Estimates, from a fitted model

Each compound, then its ML-estimated band gap [eV]
Dy$_{0.8}$Yb$_{1.2}$O$_{3}$, 4.53
Ca2SrN2, 2.37
DyGe3Be3Sb7, 0.32
Zn$_{5}$Ca$_{6}$O$_{6}$F$_{10}$, 5.97
Al$_{0.11}$Ga$_{0.89}$P, 2.28
Sb2Se0.4S2.6, 1.48
Mg$_{2}$Si$_{0.03}$Ge$_{0.97}$O$_{4}$, 6.23
Ca2P2(SeO5)3, 5.25
KRhO2, 1.85
Sr0.2Ba0.8O, 4.11
Te0.2In2FeS3.8, 1.34
RbBa2Nb3O10, 3.26
Ag$_{0.8}$Na$_{0.2}$NdTe$_{2}$, 1.17
Lu$_{2}$Sn$_{0.15}$Ge$_{0.85}$O$_{5}$, 5.28
Hf$_{0.2}$Ti$_{0.8}$Se$_{2}$, 0.09
AlO$_{8}$SbSr$_{4}$, 4.39